Si<sub>1−x</sub>Sn<sub>x</sub> (x = 0.53125)/In<sub>x</sub>Al<sub>1−x</sub>As (x = 0.125) heterostructure grown on GaAs(110) / ML-HSE06 with spin–orbit coupling (remark: this method failed a lab check) / electron barrier from Si<sub>0.46875</sub>Sn<sub>0.53125</sub> into In<sub>0.125</sub>Al<sub>0.875</sub>As: 0.39 eV
Al<sub>x</sub>Ga<sub>1−x</sub>As (x = 0.0625)/In<sub>0.3125</sub>Al<sub>0.3125</sub>Ga<sub>0.375</sub>As<sub>0.125</sub>P<sub>0.875</sub> heterostructure grown on Ge(110) / ML-HSE06 with spin–orbit coupling (remark: this method failed a lab check) / electron barrier from Al<sub>0.0625</sub>Ga<sub>0.9375</sub>As into In<sub>0.3125</sub>Al<sub>0.3125</sub>Ga<sub>0.375</sub>As<sub>0.125</sub>P<sub>0.875</sub>: 0.23 eV
In<sub>0.625</sub>Al<sub>0.375</sub>As<sub>0.6875</sub>P<sub>0.3125</sub>/Al<sub>0.625</sub>Ga<sub>0.375</sub>P<sub>0.5</sub>Sb<sub>0.5</sub> heterostructure grown on InP(001) / ML-HSE06 with spin–orbit coupling (remark: this method failed a lab check) / electron barrier from In<sub>0.625</sub>Al<sub>0.375</sub>As<sub>0.6875</sub>P<sub>0.3125</sub> into Al<sub>0.625</sub>Ga<sub>0.375</sub>P<sub>0.5</sub>Sb<sub>0.5</sub>: 0.26 eV
Si<sub>1−x</sub>Ge<sub>x</sub> (x = 0.21875)/Zn<sub>x</sub>Mg<sub>1−x</sub>S (x = 0.0625) heterostructure grown on Si<sub>0.625</sub>Ge<sub>0.375</sub>(001) / ML-HSE06 with spin–orbit coupling (remark: this method failed a lab check) / electron barrier from Si<sub>0.78125</sub>Ge<sub>0.21875</sub> into Zn<sub>0.0625</sub>Mg<sub>0.9375</sub>S: 0.60 eV
Al<sub>x</sub>Ga<sub>1−x</sub>As (x = 0.25)/In<sub>0.125</sub>Al<sub>0.75</sub>Ga<sub>0.125</sub>As heterostructure grown on In<sub>0.375</sub>Al<sub>0.625</sub>As(001) / ML-HSE06 with spin–orbit coupling (remark: this method failed a lab check) / electron barrier from Al<sub>0.25</sub>Ga<sub>0.75</sub>As into In<sub>0.125</sub>Al<sub>0.75</sub>Ga<sub>0.125</sub>As: 0.26 eV
InAs/In<sub>0.625</sub>Al<sub>0.375</sub>P<sub>0.6875</sub>Sb<sub>0.3125</sub> heterostructure grown on InP(001) / ML-HSE06 with spin–orbit coupling (remark: this method failed a lab check) / electron barrier from InAs into In<sub>0.625</sub>Al<sub>0.375</sub>P<sub>0.6875</sub>Sb<sub>0.3125</sub>: 0.94 eV
HgO/In0.25Ga0.75N on GaN(10−10) / ML-HSE06 with spin–orbit coupling (remark: this method failed a lab check) / electron barrier from HgO into In<sub>0.25</sub>Ga<sub>0.75</sub>N: 0.54 eV
In0.25Ga0.75Sb/In0.125Al0.875As0.125Sb0.875 on Al0.1875Ga0.8125Sb(001) / ML-HSE06 with spin–orbit coupling (remark: this method failed a lab check) / electron barrier from In<sub>0.25</sub>Ga<sub>0.75</sub>Sb into In<sub>0.125</sub>Al<sub>0.875</sub>As<sub>0.125</sub>Sb<sub>0.875</sub>: 0.57 eV
Zn<sub>x</sub>Cd<sub>1−x</sub>Te (x = 0.1875)/Cd<sub>x</sub>Mg<sub>1−x</sub>Te (x = 0.125) heterostructure grown on AlSb(001) / ML-HSE06 with spin–orbit coupling (remark: this method failed a lab check) / electron barrier from Zn<sub>0.1875</sub>Cd<sub>0.8125</sub>Te into Cd<sub>0.125</sub>Mg<sub>0.875</sub>Te: 0.76 eV
Al<sub>0.1875</sub>Ga<sub>0.8125</sub>As<sub>0.375</sub>Sb<sub>0.625</sub>/In<sub>0.1875</sub>Al<sub>0.3125</sub>Ga<sub>0.5</sub>As heterostructure grown on In<sub>0.5625</sub>Al<sub>0.4375</sub>P(001) / ML-HSE06 with spin–orbit coupling (remark: this method failed a lab check) / electron barrier from Al<sub>0.1875</sub>Ga<sub>0.8125</sub>As<sub>0.375</sub>Sb<sub>0.625</sub> into In<sub>0.1875</sub>Al<sub>0.3125</sub>Ga<sub>0.5</sub>As: -0.22 eV
In0.125Al0.125Ga0.75P/Al0.75Ga0.25As0.1875Sb0.8125 on GaAs(001) / ML-HSE06 with spin–orbit coupling (remark: this method failed a lab check) / electron barrier from In<sub>0.125</sub>Al<sub>0.125</sub>Ga<sub>0.75</sub>P into Al<sub>0.75</sub>Ga<sub>0.25</sub>As<sub>0.1875</sub>Sb<sub>0.8125</sub>: -0.09 eV
Al<sub>x</sub>Ga<sub>1−x</sub>P (x = 0.3125)/GaP heterostructure grown on In<sub>0.0625</sub>Ga<sub>0.9375</sub>P(001) / ML-HSE06 with spin–orbit coupling (remark: this method failed a lab check) / electron barrier from Al<sub>0.3125</sub>Ga<sub>0.6875</sub>P into GaP: 0.16 eV
Al0.5625Ga0.4375Sb/Hg0.4375Zn0.5625S0.125Te0.875 on InAs(001) / ML-HSE06 with spin–orbit coupling (remark: this method failed a lab check) / electron barrier from Al<sub>0.5625</sub>Ga<sub>0.4375</sub>Sb into Hg<sub>0.4375</sub>Zn<sub>0.5625</sub>S<sub>0.125</sub>Te<sub>0.875</sub>: -0.74 eV
Al0.4375Ga0.5625As0.75P0.25/GaAs on AlAs(110) / ML-HSE06 with spin–orbit coupling (remark: this method failed a lab check) / electron barrier from Al<sub>0.4375</sub>Ga<sub>0.5625</sub>As<sub>0.75</sub>P<sub>0.25</sub> into GaAs: -0.33 eV
In<sub>0.75</sub>Ga<sub>0.25</sub>As<sub>0.25</sub>P<sub>0.75</sub>/GaAs<sub>1−x</sub>Sb<sub>x</sub> (x = 0.0625) heterostructure grown on AlAs(001) / ML-HSE06 with spin–orbit coupling (remark: this method failed a lab check) / electron barrier from In<sub>0.75</sub>Ga<sub>0.25</sub>As<sub>0.25</sub>P<sub>0.75</sub> into GaAs<sub>0.9375</sub>Sb<sub>0.0625</sub>: 0.11 eV
GaP<sub>1−x</sub>Sb<sub>x</sub> (x = 0.9375)/AlAs<sub>1−x</sub>Sb<sub>x</sub> (x = 0.625) heterostructure grown on GaSb(001) / ML-HSE06 with spin–orbit coupling (remark: this method failed a lab check) / electron barrier from GaP<sub>0.0625</sub>Sb<sub>0.9375</sub> into AlAs<sub>0.375</sub>Sb<sub>0.625</sub>: 0.25 eV
GaAs<sub>1−x</sub>Sb<sub>x</sub> (x = 0.25)/AlAs<sub>1−x</sub>Sb<sub>x</sub> (x = 0.4375) heterostructure grown on In<sub>0.1875</sub>Al<sub>0.8125</sub>Sb(001) / ML-HSE06 with spin–orbit coupling (remark: this method failed a lab check) / electron barrier from GaAs<sub>0.75</sub>Sb<sub>0.25</sub> into AlAs<sub>0.5625</sub>Sb<sub>0.4375</sub>: 0.80 eV
Ge/GaSb heterostructure grown on GaSb(001) / ML-HSE06 with spin–orbit coupling (remark: this method failed a lab check) / electron barrier from Ge into GaSb: 0.80 eV
In<sub>x</sub>Al<sub>1−x</sub>P (x = 0.5625)/ZnS<sub>1−x</sub>Se<sub>x</sub> (x = 0.75) heterostructure grown on Zn<sub>0.5</sub>Mg<sub>0.5</sub>Se(110) / ML-HSE06 with spin–orbit coupling (remark: this method failed a lab check) / electron barrier from In<sub>0.5625</sub>Al<sub>0.4375</sub>P into ZnS<sub>0.25</sub>Se<sub>0.75</sub>: -0.36 eV
GaAs/Al<sub>x</sub>Ga<sub>1−x</sub>P (x = 0.875) heterostructure grown on Ge(110) / ML-HSE06 with spin–orbit coupling (remark: this method failed a lab check) / electron barrier from GaAs into Al<sub>0.875</sub>Ga<sub>0.125</sub>P: -0.14 eV
In<sub>0.3125</sub>Ga<sub>0.6875</sub>As<sub>0.1875</sub>P<sub>0.8125</sub>/GaAs<sub>1−x</sub>P<sub>x</sub> (x = 0.25) heterostructure grown on Si<sub>0.9375</sub>Ge<sub>0.0625</sub>(001) / ML-HSE06 with spin–orbit coupling (remark: this method failed a lab check) / electron barrier from In<sub>0.3125</sub>Ga<sub>0.6875</sub>As<sub>0.1875</sub>P<sub>0.8125</sub> into GaAs<sub>0.75</sub>P<sub>0.25</sub>: 0.05 eV
In<sub>0.4375</sub>Al<sub>0.5625</sub>As<sub>0.75</sub>Sb<sub>0.25</sub>/GaAs<sub>1−x</sub>P<sub>x</sub> (x = 0.75) heterostructure grown on GaAs(001) / ML-HSE06 with spin–orbit coupling (remark: this method failed a lab check) / electron barrier from In<sub>0.4375</sub>Al<sub>0.5625</sub>As<sub>0.75</sub>Sb<sub>0.25</sub> into GaAs<sub>0.25</sub>P<sub>0.75</sub>: 0.04 eV
Zn<sub>x</sub>Cd<sub>1−x</sub>Se (x = 0.1875)/In<sub>x</sub>Ga<sub>1−x</sub>P (x = 0.625) heterostructure grown on GaAs(110) / ML-HSE06 with spin–orbit coupling (remark: this method failed a lab check) / electron barrier from Zn<sub>0.1875</sub>Cd<sub>0.8125</sub>Se into In<sub>0.625</sub>Ga<sub>0.375</sub>P: 0.51 eV
GaAs<sub>1−x</sub>Sb<sub>x</sub> (x = 0.6875)/InAs<sub>1−x</sub>P<sub>x</sub> (x = 0.4375) heterostructure grown on InAs<sub>0.5625</sub>P<sub>0.4375</sub>(001) / ML-HSE06 with spin–orbit coupling (remark: this method failed a lab check) / electron barrier from GaAs<sub>0.3125</sub>Sb<sub>0.6875</sub> into InAs<sub>0.5625</sub>P<sub>0.4375</sub>: -0.42 eV
Al<sub>0.3125</sub>Ga<sub>0.6875</sub>As<sub>0.875</sub>P<sub>0.125</sub>/Al<sub>x</sub>Ga<sub>1−x</sub>Sb (x = 0.9375) heterostructure grown on InAs(110) / ML-HSE06 with spin–orbit coupling (remark: this method failed a lab check) / electron barrier from Al<sub>0.3125</sub>Ga<sub>0.6875</sub>As<sub>0.875</sub>P<sub>0.125</sub> into Al<sub>0.9375</sub>Ga<sub>0.0625</sub>Sb: 0.99 eV
InSb<sub>1−x</sub>P<sub>x</sub> (x = 0.375)/In<sub>x</sub>Al<sub>1−x</sub>As (x = 0.1875) heterostructure grown on In<sub>0.75</sub>Al<sub>0.25</sub>As(001) / ML-HSE06 with spin–orbit coupling (remark: this method failed a lab check) / electron barrier from InSb<sub>0.625</sub>P<sub>0.375</sub> into In<sub>0.1875</sub>Al<sub>0.8125</sub>As: 0.39 eV
Al<sub>0.5</sub>Ga<sub>0.5</sub>As<sub>0.625</sub>Sb<sub>0.375</sub>/In<sub>x</sub>Ga<sub>1−x</sub>As (x = 0.3125) heterostructure grown on InP(001) / ML-HSE06 with spin–orbit coupling (remark: this method failed a lab check) / electron barrier from Al<sub>0.5</sub>Ga<sub>0.5</sub>As<sub>0.625</sub>Sb<sub>0.375</sub> into In<sub>0.3125</sub>Ga<sub>0.6875</sub>As: -0.84 eV
In<sub>x</sub>Al<sub>1−x</sub>N (x = 0.125)/In<sub>x</sub>Al<sub>1−x</sub>N (x = 0.3125) heterostructure grown on GaN(0001) / ML-HSE06 with spin–orbit coupling (remark: this method failed a lab check) / electron barrier from In<sub>0.125</sub>Al<sub>0.875</sub>N into In<sub>0.3125</sub>Al<sub>0.6875</sub>N: -0.86 eV
Al<sub>x</sub>Ga<sub>1−x</sub>As (x = 0.75)/GaAs heterostructure grown on InP(001) / ML-HSE06 with spin–orbit coupling (remark: this method failed a lab check) / electron barrier from Al<sub>0.75</sub>Ga<sub>0.25</sub>As into GaAs: -0.45 eV
Ge<sub>1−x</sub>Sn<sub>x</sub> (x = 0.03125)/Si<sub>1−x</sub>Ge<sub>x</sub> (x = 0.8125) heterostructure grown on Si<sub>0.8125</sub>Ge<sub>0.1875</sub>(110) / ML-HSE06 with spin–orbit coupling (remark: this method failed a lab check) / electron barrier from Ge<sub>0.96875</sub>Sn<sub>0.03125</sub> into Si<sub>0.1875</sub>Ge<sub>0.8125</sub>: 0.04 eV
Al<sub>x</sub>Ga<sub>1−x</sub>As (x = 0.4375)/In<sub>0.1875</sub>Al<sub>0.1875</sub>Ga<sub>0.625</sub>As<sub>0.75</sub>Sb<sub>0.25</sub> heterostructure grown on In<sub>0.125</sub>Ga<sub>0.875</sub>As(001) / ML-HSE06 with spin–orbit coupling (remark: this method failed a lab check) / electron barrier from Al<sub>0.4375</sub>Ga<sub>0.5625</sub>As into In<sub>0.1875</sub>Al<sub>0.1875</sub>Ga<sub>0.625</sub>As<sub>0.75</sub>Sb<sub>0.25</sub>: -0.29 eV
GaAs0.25Sb0.75/InP0.6875Sb0.3125 on GaSb(110) / ML-HSE06 with spin–orbit coupling (remark: this method failed a lab check) / electron barrier from GaAs<sub>0.25</sub>Sb<sub>0.75</sub> into InP<sub>0.6875</sub>Sb<sub>0.3125</sub>: -0.17 eV